Estimated by a model fitted to DFT

orthorhombic CsPbBr₃ (010) on a KNbO₃ (100) substrate | surrogate r²SCAN+rVV10 | work of separation 0.6 J/m²
interface between Sb (0001) and Ca-terminated CaTiO₃ (010) | surrogate r²SCAN+rVV10 (remark: this method failed a lab check: a work of adhesion's change between two substrates) | work of separation 0.4 J/m²